These calculated values have been blurred a little, so none is exact.

For a vertical WSi2N4/Mo0.5W0.5Se2 heterostructure of monolayers (remark: this method failed a lab check: barrier for holes), the valence band lineup (Mo0.5W0.5Se2 measured from WSi2N4) expected from approximate r2SCAN+rVV10 with HSE06 band edges is 0.55 eV.
Density functional theory with approximate r2SCAN+rVV10 with HSE06 band edges puts the valence band lineup (PtTeSe measured from Mo0.5W0.5Te2) for a vertical Mo0.5W0.5Te2/PtTeSe heterostructure of monolayers (remark: this method failed a lab check: barrier for holes) at -0.70 eV.
Checked the approximate r2SCAN+rVV10 with HSE06 band edges valence band lineup (HfS2 measured from ZrSe2) for a vertical ZrSe2/HfS2 heterostructure of monolayers (remark: this method failed a lab check: barrier for holes) and got -1.38 eV.
The predicted valence band lineup (ZrSe2 measured from MoSTe) for a vertical MoSTe/ZrSe2 heterostructure of monolayers (remark: unreliable, as it has next to no gap; this method failed a lab check: barrier for holes), using approximate r2SCAN+rVV10 with HSE06 band edges, is -0.43 eV.
In approximate r2SCAN+rVV10 with HSE06 band edges, the valence band lineup (MoTe2 measured from BiTeCl) associated with BiTeCl on MoTe2 (remark: unreliable, as it has next to no gap; this method failed a lab check: barrier for holes) is 1.72 eV.
We consider BN on Ca(OH)2 (remark: this method failed a lab check: barrier for holes), for which the approximate r2SCAN+rVV10 with HSE06 band edges valence band lineup (Ca(OH)2 measured from BN) is 0.61 eV.
What does approximate r2SCAN+rVV10 with HSE06 band edges give for the valence band lineup (WS2 measured from SiH) of a vertical SiH/WS2 heterostructure of monolayers (remark: this method failed a lab check: barrier for holes)? -0.6 eV.
Density functional theory with approximate r2SCAN+rVV10 with HSE06 band edges puts the valence band lineup (GeBi2Te4 measured from SbI3) for a vertical SbI3/GeBi2Te4 heterostructure of monolayers (remark: this method failed a lab check: barrier for holes) at 0.74 eV.
We report the approximate r2SCAN+rVV10 with HSE06 band edges valence band lineup (MoSi2N4 measured from PtS2) for a vertical PtS2/MoSi2N4 heterostructure of monolayers (remark: this method failed a lab check: barrier for holes) as about 0.80 eV.
With exchange and correlation described by approximate r2SCAN+rVV10 with HSE06 band edges, the valence band lineup (HfSe3 measured from LaOI) for a vertical LaOI/HfSe3 heterostructure of monolayers (remark: this method failed a lab check: barrier for holes) is about 1.53 eV.
The short answer is that the approximate r2SCAN+rVV10 with HSE06 band edges valence band lineup (MoSeTe measured from ZrSe2) for a vertical ZrSe2/MoSeTe heterostructure of monolayers (remark: unreliable, as it has next to no gap; this method failed a lab check: barrier for holes) is 0.70 eV.
Approximate r2SCAN+rVV10 with HSE06 band edges predicts the valence band lineup (WSeTe measured from MoS2) for a vertical MoS2/WSeTe heterostructure of monolayers (remark: this method failed a lab check: barrier for holes) to be 1.47 eV.
The short answer is that the approximate r2SCAN+rVV10 with HSE06 band edges valence band lineup (MoSeTe measured from Mo0.25W0.75S2) for a vertical Mo0.25W0.75S2/MoSeTe heterostructure of monolayers (remark: this method failed a lab check: barrier for holes) is about 1.1 eV.
With exchange and correlation described by approximate r2SCAN+rVV10 with HSE06 band edges, the valence band lineup (WSe2 measured from SiH) for a vertical SiH/WSe2 heterostructure of monolayers (remark: this method failed a lab check: barrier for holes) is about 0.36 eV.
At the approximate r2SCAN+rVV10 with HSE06 band edges level, the valence band lineup (MoSeS measured from WS2) for a vertical WS2/MoSeS heterostructure of monolayers (remark: this method failed a lab check: barrier for holes) is -0.61 eV.
